Machine-learning estimates, not calculations

{"formula": "PtCoO2(0001) [R-3m]/Sn(100) [I4_1/amd] interface", "xc": "ML-estimated r2SCAN+rVV10", "separation work [J/m^2]": 4.2}
{"formula": "Fm-3m Ir2P(110) on P-62m Pd2Ge(10-10)", "xc": "ML-estimated r2SCAN+rVV10", "separation work [J/m^2]": 3.2}
{"formula": "La(111)–Ta-ended TaN(10−11) (tungsten carbide type) interface", "xc": "ML-estimated r2SCAN+rVV10", "remark": "this method has passed no lab check, and failed one on pairs that react", "ideal work of separation (W_sep) [J/m^2]": 2.9}
{"formula": "AlF3(10-14) [R-3c]/Li2AgSb(110) [F-43m] interface", "xc": "ML-estimated r2SCAN+rVV10", "separation work [J/m^2]": 1}
{"formula": "P4/mmm TiAlN2(110) [rock salt (100)] on P4mm PbTiO3(210)", "xc": "ML-estimated r2SCAN+rVV10", "remark": "this method failed a lab check: work of separation", "separation work [J/m^2]": 2.3}
{"formula": "PtIn2(111) [Fm-3m]/Zr2Ni(110) [I4/mcm] interface", "xc": "ML-estimated r2SCAN+rVV10", "separation work [J/m^2]": 2.8}
{"formula": "Ti2Se(100) [Pnnm]/CaZn2As2(0001) [P-3m1] interface", "xc": "ML-estimated r2SCAN+rVV10", "remark": "this method failed a lab check: work of separation", "separation work [J/m^2]": 1.9}
{"formula": "Nb4AlC3(0001) [P6_3/mmc]/Si3N4(10-10) [P31c] interface", "xc": "ML-estimated r2SCAN+rVV10", "remark": "this method failed a lab check: work of separation", "separation work [J/m^2]": 3.2}
{"formula": "Ba2NF(10-14) [R-3m]/Mg2Si(111) [Fm-3m] interface", "xc": "ML-estimated r2SCAN+rVV10", "separation work [J/m^2]": 1}
{"formula": "ZrTe3(001) [P2_1/m]/V2AlC(0001) [P6_3/mmc] interface", "xc": "ML-estimated r2SCAN+rVV10", "separation work [J/m^2]": 2.1}
{"formula": "Fm-3m Ag(110) on R-3m NaScO2(10-14)", "xc": "ML-estimated r2SCAN+rVV10", "remark": "this method failed a lab check: work of separation", "separation work [J/m^2]": 0.6}
{"formula": "Ni2Si(001) [Pnma]/SmSI(0001) [R-3m] interface", "xc": "ML-estimated r2SCAN+rVV10", "remark": "this method failed a lab check: work of separation", "separation work [J/m^2]": 0.5}